Estimates for ideal, clean interfaces

Calculations on the orthorhombic PdSi(011)/orthorhombic InGaN2(010) [wurtzite (10-10)] interface with estimated r²SCAN+rVV10 (remark: this method failed a lab check: work of separation) yield a work of separation of 3.33 J/m².

Calculations on the C40 TaGe2(10-10)/cubic TlBr(110) interface with estimated r²SCAN+rVV10 (remark: this method failed a lab check: work of separation) yield a work of separation of 1.15 J/m².

With estimated r²SCAN+rVV10, we obtain for the SiC(100) (F-43m)/cubic Ge(100) interface a work of separation of 3.14 J/m².

Calculations on the monoclinic TaSb2(10-1)/α2-Ti3Al(10-10) interface with estimated r²SCAN+rVV10 yield a work of separation of 2.84 J/m².

Calculations on Pd(111) on SnO2-ended BaSnO3(001) (cubic perovskite structure) with estimated r²SCAN+rVV10 (remark: this method failed a lab check: a work of adhesion's change between two substrates) yield a work of separation of 1.87 J/m².

Calculations on the CsCl-type YbIn(100)/cubic LaNi2(111) interface with estimated r²SCAN+rVV10 yield a work of separation of 2.37 J/m².

Calculations on the rock-salt TbTe(100)/trigonal Ti3O(0001) interface with estimated r²SCAN+rVV10 yield a work of separation of 2.13 J/m².

Calculations on the monoclinic BaTi2O5(10-1)/tetragonal BaTiO3(210) interface with estimated r²SCAN+rVV10 yield a work of separation of 1.94 J/m².

Calculations on the TiO2(112) (I4_1/amd)/rock-salt KH(110) interface with estimated r²SCAN+rVV10 yield a work of separation of 0.46 J/m².

Calculations on the hexagonal WC(11-20)/cubic LaNi2(100) interface with estimated r²SCAN+rVV10 yield a work of separation of 3.79 J/m².

With estimated r²SCAN+rVV10, we obtain for the tetragonal Hf2Si(001)/rock-salt MgO(100) interface (remark: this method failed a lab check: work of separation) a work of separation of 1.62 J/m².

Calculations on the orthorhombic KAuO2(010)/tetragonal Ba3In2O6(001) interface with estimated r²SCAN+rVV10 yield a work of separation of 0.3 J/m².

Calculations on the tetragonal Mo5Ge3(101)/monoclinic MoO2(10-1) interface with estimated r²SCAN+rVV10 yield a work of separation of 2.49 J/m².

With estimated r²SCAN+rVV10, we obtain for the hexagonal Mg(0001)/tetragonal Ca4As2O(001) interface (remark: this method failed a lab check: work of separation) a work of separation of 0.67 J/m².

With estimated r²SCAN+rVV10, we obtain for the rock-salt HoS(100)/kesterite Cu2ZnSnS4(100) interface (remark: this method failed a lab check: work of separation) a work of separation of 1.27 J/m².

With estimated r²SCAN+rVV10, we obtain for P-4m2 AlGaAs2(001) [zincblende (100)] on Cmcm AgCuS(110) a work of separation of 1.09 J/m².